Estimated by a model fitted to DFT

{"compound": "Hf(10-11)/LaNbO₄(010) junction", "method": "ML-predicted r2SCAN+rVV10", "remark": "this method failed a lab check: work of separation", "W_sep [J/m2]": 1.91}
{"compound": "CsAgO(100)/Rb₂PtCl₆(111) junction", "method": "ML-predicted r2SCAN+rVV10", "W_sep [J/m2]": 0.23}
{"compound": "MgAl₂O₄(100)/LiOH(001) junction", "method": "ML-predicted r2SCAN+rVV10", "W_sep [J/m2]": 0.35}
{"compound": "Ti₂AlN(0001)/TlBiTe₂(0001) junction", "method": "ML-predicted r2SCAN+rVV10", "remark": "this method failed a lab check: work of separation", "W_sep [J/m2]": 1.38}
{"compound": "Si₂N₂O(110)/NaScO₂(0001) junction", "method": "ML-predicted r2SCAN+rVV10", "W_sep [J/m2]": 1.54}
{"compound": "YZn(111)/MnBi(10-10) junction", "method": "ML-predicted r2SCAN+rVV10", "W_sep [J/m2]": 2.08}
{"compound": "Au(100)/PrMg₂(100) junction", "method": "ML-predicted r2SCAN+rVV10", "W_sep [J/m2]": 2.97}
{"compound": "MoC(10-10)/Zr(0001) junction", "method": "ML-predicted r2SCAN+rVV10", "W_sep [J/m2]": 5.68}
{"compound": "Au(110)/CdCN₂(01-12) junction", "method": "ML-predicted r2SCAN+rVV10", "remark": "this method failed a lab check: work of separation", "W_sep [J/m2]": 0.87}
{"compound": "BaMoO₃(110)/Pb₃O₄(100) junction", "method": "ML-predicted r2SCAN+rVV10", "remark": "this method failed a lab check: work of separation", "W_sep [J/m2]": 2.23}
{"compound": "NbAs₂(20-1)/Nb₂GaC(0001) junction", "method": "ML-predicted r2SCAN+rVV10", "W_sep [J/m2]": 3.94}
{"compound": "P63/mmc TiSe(10-10) on R-3c Ga2O3(10-11)", "method": "ML-predicted r2SCAN+rVV10", "remark": "this method failed a lab check: work of separation", "W_sep [J/m2]": 1.23}
{"compound": "Lu(0001)/Ni₃Sn₄(20-1) junction", "method": "ML-predicted r2SCAN+rVV10", "W_sep [J/m2]": 3.11}
{"compound": "Fm-3m CaF2(110) on F-43m AgI(100)", "method": "ML-predicted r2SCAN+rVV10", "W_sep [J/m2]": 0.3}
{"compound": "TaB₂(10-12)/hexagonal Co(10-10) junction", "method": "ML-predicted r2SCAN+rVV10", "W_sep [J/m2]": 3.75}
{"compound": "YNi₂(111)/YAlO₃(110) junction", "method": "ML-predicted r2SCAN+rVV10", "remark": "this method failed a lab check: work of separation", "W_sep [J/m2]": 2.59}